Approximate values from a learned model for possibly hypothetical materials (not calculations).

Q: What does ML-r2SCAN meta-GGA give for Pt4Sc4Y5 [I4/m]?
A: The speed of longitudinal sound waves is 3.8 km s⁻¹.

Task: estimate the ML-r2SCAN meta-GGA result for In4MgSc5 [P4/mmm].
Answer: speed of longitudinal sound waves 4.7 km s⁻¹